1. monoclinic Sm5Ga4Bi6Cl5O20 in P2/m: ML-r2SCAN shifted to the HSE06 gap RI at 589 nm (along c) 2.1